ML estimates:

ML-HSE06+SOC run on Cd0.625Zn0.375Se/ZnS0.25Se0.0625Te0.6875 heterostructure, strained to In0.125Ga0.875As (001) (remark: this method failed a lab check) finished: conduction band discontinuity ΔEc (positive if higher in ZnS0.25Se0.0625Te0.6875) = 0.92 eV
ML-r²SCAN run on tetragonal FeO9ReSr3V (P4mm) finished: predicted VBM–CBM gap = 0.00 eV
ML-r²SCAN run on HfGe on an InAlP2 (110) substrate finished: specific interface energy γi = 0.55 J/m²
ML-r²SCAN+rVV10 with HSE06 band edges run on MgSe (P6422), Fe on Mg's site (remark: further charges may be stable) finished: (+/0) CTL above the VBM = 0.95 eV
ML-r²SCAN run on hexagonal Ti (P6_3/mmc), dilute-limit Cu incorporation finished: enthalpy of dissolution of the solute from its elemental form = 0.38 eV
ML-r²SCAN with HSE06 band edges run on NaAcS2 (R-3m), Sb on S's site, in the growth that favours it most (remark: further charges may be stable) finished: formation energy with the Fermi level at midgap = 1.51 eV
ML-r²SCAN+rVV10 run on amorphous Ti17.9Hf10.4Ta4.2O67.4 (remark: a learned potential made the glass) finished: ΔEf = -3.39 eV/atom
an ML model of a dielectric-dependent hybrid+SOC run on K0.5Ag0.5TaO3/BiSc0.25In0.75O3 on AgTaO3(001) (remark: this method failed a lab check) finished: valence band discontinuity ΔEv (positive if higher in K0.5Ag0.5TaO3) = -0.70 eV
ML-r²SCAN run on rhombohedral CeOSi (R-3m) (remark: without LO-TO splitting) finished: highest-frequency Γ mode without LO–TO splitting = 484 cm⁻¹
ML-r²SCAN+rVV10 run on amorphous In20.7La8.9Ta7.4O63 (remark: a learned potential made the glass) finished: E-modulus = 95 GPa
ML-r²SCAN run on tetragonal Co5Hg4 (I4/m), (210) surface finished: E_surf = 0.68 J/m²
ML-r²SCAN+rVV10 run on orthorhombic BiIrSe3 (Pnma) finished: formation energy = -0.37 eV/atom
ML-r²SCAN run on CaPd2Ir3 (P-6m2), (30-31) surface finished: work function Φ = 4.35 eV
ML-r²SCAN+rVV10 run on bilayer MnLa2Te4 (remark: this method failed a lab check) finished: energy per unit area required to separate the layers = 0.296 J/m²
ML-r²SCAN run on orthorhombic CoO4V (Cmcm), (112) surface, from the bulk band edges finished: ionization potential (IP) = 7.78 eV
ML-r²SCAN+rVV10 run on NbB (111) covered by Pb (111) (remark: this method failed a lab check) finished: reversible work per unit area to separate the interface into two free surfaces = 1.86 J/m²
ML-r²SCAN+rVV10 with HSE06 band edges run on RbF (100) grown on Cu2ZnSnSe4 (100) finished: valence band discontinuity ΔEv (positive if higher in RbF) = -1.63 eV
ML-HSE06+SOC run on Cd0.1875Zn0.8125Se/MgSe0.0625S0.9375 heterostructure, strained to GaAs (001) (remark: this method failed a lab check) finished: valence band discontinuity ΔEv (positive if higher in Zn0.8125Cd0.1875Se) = 1.55 eV
ML-HSE06 run on trigonal Li3NdSb2 (P-3m1) (remark: 4f levels left out) finished: predicted VBM–CBM gap = 0.00 eV
ML-r²SCAN run on triclinic N2OZr2 (P1), (01-1) surface finished: ionization potential (IP) = 5.28 eV
ML-r²SCAN run on B-doped Mo at 650 K finished: free energy of grain boundary segregation = -2.94 eV
ML-r²SCAN run on amorphous SiO2/HfO2 gate stack with 75% Rb–25% Pb oxide dipole layer (remark: a learned potential made the glass; this method failed a lab check; the HfO2 is largely crystalline) finished: gate threshold voltage shift = -1.832 V
ML-r²SCAN run on ZrNiIn5 (P4/mmm), (100) surface finished: work function Φ = 4.26 eV
ML-r²SCAN run on Nb3Au on ZnO(000-1) finished: specific interface energy γi = -1.21 J/m²